# Neural-network predictions for possibly hypothetical materials

GaInSr₃SiGe (space group P6̄m2) by ML-r²SCAN -> energy width ΔE of the hyperbolic window 0.307 eV